Pt2Ga3/Ge(001) interface / ML-r2SCAN with HSE06 band edges (remark: this method failed a lab check) / barrier height Φ_Bn 0.7 eV
PtBi/diamond(111) interface / ML-r2SCAN with HSE06 band edges (remark: this method failed a lab check) / barrier height Φ_Bn 4.1 eV
V2Ga5 on InP(110) / ML-r2SCAN with HSE06 band edges (remark: this method failed a lab check) / barrier height Φ_Bn 0.3 eV
Y5Si3 on ZnO(000-1) / ML-r2SCAN with HSE06 band edges (remark: this method failed a lab check) / barrier height Φ_Bn 0.0 eV